Machine-learning estimates, not calculations

Compound; Symmetry; Case; Method; Remark; Result
polar orthorhombic HfO2; Pca21; Lu_Hf-Ni_i complex; surrogate HSE06; shallow levels aren't counted; -2/-3 ionization level above the VBM 5.51 eV
wurtzite GaN; P6_3mc; Ga-site B complexed with a vanadium interstitial; ML-estimated HSE06 hybrid DFT; shallow levels aren't counted; (2+/3+) level relative to the valence band maximum 1.51 eV
silicon; -; first-neighbour pair formed by the Sb-on-Si substitution and one Ag atom in place of a host Si atom; ML-estimated HSE06; shallow levels aren't counted; thermodynamic charge transition level (0/-1) from the valence band 0.79 eV
bulk 2H-MoS2; -; N on S's site next to Sn on Mo's site; ML-HSE06; shallow levels aren't counted; energy of the -2/-3 transition above the valence band top 1.23 eV
zinc-blende GaAs; -; Ga occupying one As site paired with one Sc atom in place of a host Ga atom at nearest-neighbour distance; ML-predicted HSE06; shallow levels aren't counted; location of ε(+1/0) above the valence band edge 0.2 eV
α-Al2O3; -; 1NN complex of Zn substituting for Al with the Re_Al substitutional defect; ML-HSE06; shallow levels aren't counted; transition level for +2/+1 relative to the VBM 1.66 eV
3C-SiC; -; complex of Cl on the C site and an I_C substitution; surrogate HSE06; shallow levels aren't counted; ε(+4/+3) − E_V 1.11 eV
monoclinic ZrO2; -; substitutional P on the O site and one F atom in place of a host O atom side by side; estimated HSE06; shallow levels aren't counted; position of the 0/-1 level above the VBM 5.2 eV
MgO; Fm-3m; hafnium in place of one magnesium atom beside boron at a magnesium site; ML-predicted HSE06; shallow levels aren't counted; transition level for +3/+2 relative to the VBM 4.77 eV
crystalline InGaZnO4, with Ga and Zn ordered in rows; -; Be on Ga's site next to Na on In's site; ML-predicted HSE06; shallow levels aren't counted; transition level above valence band (0/-1) 0.72 eV
HfZrO4; Pc; substitutional Ti on the Hf site next to Sr on the Hf sublattice, an ordered alloy; estimated HSE06; shallow levels aren't counted; ε(-2/-3) above the valence band maximum 4.21 eV
c-BN; -; Al at a site normally held by B immediately neighbouring Ga at a site normally held by B; ML-HSE06; shallow levels aren't counted; transition level above valence band (0/-1) 5.59 eV
c-In2O3; -; nearest-neighbor pair of P in place of one In atom and N replacing an O atom; ML-HSE06; shallow levels aren't counted; location of ε(+6/+5) above the valence band edge 0.19 eV
tetragonal rutile SnO2; -; Cu at an interstitial site as a nearest neighbour of Ti substituting for Sn; ML-estimated HSE06; shallow levels aren't counted; thermodynamic +2/+1 level above the valence band 1.61 eV
cuprite Cu2O; -; one Y atom in place of a host Cu atom as a nearest neighbour of the O vacancy; ML-estimated HSE06; shallow levels aren't counted; transition level for +2/+1 relative to the VBM 1.09 eV
monoclinic Ga2O3; -; C on O's site next to Fe on Ga's site; surrogate HSE06; shallow levels aren't counted; transition level above valence band (0/-1) 3.59 eV
2H-WS2; P63/mmc; Li_W-Na_W pair; ML-estimated HSE06; shallow levels aren't counted; transition level above valence band (-2/-3) 1.33 eV
hexagonal La2O3; -; C_O-N_O complex; ML-HSE06; shallow levels aren't counted; transition level above valence band (-1/-3) 3.93 eV
zircon (ZrSiO4); -; complex of a Sc atom occupying a Si site and an Y_Zr substitution; surrogate HSE06; shallow levels aren't counted; ε(+1/0) − E_V 0.18 eV
wurtzite AlN; -; Li_Al-O_i complex; ML-HSE06; shallow levels aren't counted; -1/-2 charge-state transition energy above the VBM 2.23 eV
bixbyite Sc2O3; -; vacancy of Sc next to interstitial C; ML-estimated HSE06; shallow levels aren't counted; location of ε(+1/-1) above the valence band edge 3.13 eV
anatase (TiO2); -; C_O-Cu_i complex; estimated HSE06; shallow levels aren't counted; E(+3/+2) − E_VBM 2.97 eV
CuAu-I ordered InGaAs2; -; complex of chlorine at an arsenic site and a hydrogen atom at an interstitial site, an ordered alloy; surrogate HSE06; shallow levels aren't counted; location of ε(+3/+1) above the valence band edge 0.1 eV
C; Fd-3m; one Cl atom in place of a host C atom paired with the Mn_i defect at nearest-neighbour distance; ML-predicted HSE06; shallow levels aren't counted; transition level above valence band (+1/0) 2.49 eV
α-quartz SiO2; -; extra N atom between lattice sites immediately neighbouring As substituting for Si; ML-HSE06; shallow levels aren't counted; transition level for +2/+1 relative to the VBM 0.72 eV
ZB InP; -; tin substituting for indium paired with a Cr_i interstitial; ML-predicted HSE06; shallow levels aren't counted; transition level above valence band (+3/+2) 0.05 eV
zircon-type HfSiO4; -; Zr-on-Hf substitution next to substitutional Si on the Hf site; ML-estimated HSE06; shallow levels aren't counted; thermodynamic -2/-3 level above the valence band 6.62 eV